Neural-network predictions for real and hypothetical materials (not calculations).

## amorphous Si15Te85
ML-r2SCAN meta-GGA results
remark: a learned potential made the glass
static dielectric constant ε0: 23.7

## trigonal HfZr₄TaTc₄C₆ (P3m1)
ML-r2SCAN meta-GGA results
predicted band gap: 0.00 eV